{"compound": "PaNaO3", "space_group": "Pnma", "method": "ML-r²SCAN shifted to the HSE06 gap", "n_∞": 1.9}
{"compound": "SrNiB2O6", "space_group": "C222", "method": "ML-r²SCAN shifted to the HSE06 gap", "n_∞": 2.4}
{"compound": "ordered Cs0.5K0.5Br", "space_group": "R-3m", "method": "ML-r²SCAN+rVV10 shifted to the HSE06 gap", "n_∞": 1.6}
{"compound": "NaKAs3", "space_group": "Fmmm", "method": "ML-r²SCAN+rVV10 shifted to the HSE06 gap", "n_∞": 3.3}
{"compound": "C24H40FeN2O4", "space_group": "P-1", "method": "ML-r²SCAN+rVV10 shifted to the HSE06 gap", "n_∞": 1.6}
{"compound": "Ca2C", "space_group": "Fm-3m", "method": "ML-r²SCAN shifted to the HSE06 gap", "n_∞": 2.8}
{"compound": "ordered Na0.5Rb0.5BeF3", "space_group": "C2/c", "method": "ML-r²SCAN shifted to the HSE06 gap", "n_∞": 1.37}
{"compound": "UNaInBr6", "space_group": "P-31c", "method": "ML-r²SCAN+rVV10 shifted to the HSE06 gap", "n_∞": 1.9}
{"compound": "C15H10P4O2", "space_group": "P-1", "method": "ML-r²SCAN+rVV10 shifted to the HSE06 gap", "n_∞": 1.9}
{"compound": "FeSb3(PO4)6", "space_group": "R3", "method": "ML-r²SCAN+U shifted to the HSE06 gap", "n_∞": 1.7}
{"compound": "AlKTe2", "space_group": "P-3m1", "method": "ML-r²SCAN+rVV10 shifted to the HSE06 gap", "n_∞": 2.5}
{"compound": "MgTl3K3Br8", "space_group": "R-3m", "method": "ML-r²SCAN+rVV10 shifted to the HSE06 gap", "n_∞": 1.8}